Estimated by a model fitted to DFT

formula & method & remark & result \\
\hline
NbAs(001)/Sr(10$\bar{1}$0) interface & ML-r2SCAN+rVV10 & - & work per unit area to separate the interface into two free surfaces 2.1 J/m2 \\
Y$_{2}$BiO$_{2}$(101)/SrSn$_{2}$As$_{2}$(0001) interface & ML-r2SCAN+rVV10 & - & work per unit area to separate the interface into two free surfaces 0.6 J/m2 \\
CsF(100)/SiC(110) [F$\bar{4}$3m] interface & ML-r2SCAN+rVV10 & - & work per unit area to separate the interface into two free surfaces 0.8 J/m2 \\
YGe$_{3}$(021)/fcc Co(100) interface & ML-r2SCAN+rVV10 & - & work per unit area to separate the interface into two free surfaces 3.1 J/m2 \\
Ag(110)/Ti$_{2}$N(111) interface & ML-r2SCAN+rVV10 & - & work per unit area to separate the interface into two free surfaces 2.5 J/m2 \\
Pd(111) coating on TaN-terminated ε-Fe2N-type Ta$_{2}$N($\bar{1}$2$\bar{1}$1) & ML-r2SCAN+rVV10 & this method has passed no lab check, and failed one on pairs that react & reversible work per unit area to separate the interface into two free surfaces 4.6 J/m2 \\
P-4m2 Ga2AsP(100) [zincblende (110)] on I-42d CuGaS2(101) & ML-r2SCAN+rVV10 & - & work per unit area to separate the interface into two free surfaces 0.8 J/m2 \\
SnF$_{4}$(001)/MgO(100) interface & ML-r2SCAN+rVV10 & - & work per unit area to separate the interface into two free surfaces 0.5 J/m2 \\